Crystal & Space group & Case & Method & Remark & ΔH$_f$ (E$_F$ = E$_{VBM}$ + E$_g$/2) [eV] \\
\hline
RbLi3H8IrAu & #2 & iridium monovacancy, in the growth that favours it most & ML-r2SCAN with HSE06 band edges & further charges may be stable & 2.1 \\